Predictions of a model fitted to DFT

formula, symmetry, theory, ωp [eV]
Co-Os-Al compound Co2OsAl3, P-3m1, ML-r2SCAN, 4.50
Ru-Fe-Zn compound RuFe6Zn6, Immm, ML-r2SCAN, 3.82
Pd-Rh compound Pd2Rh, P42/mmc, ML-r2SCAN, 6.58
La-Cu-Ag-Sn compound La2Cu4AgSn3, P-4m2, ML-r2SCAN, 4.02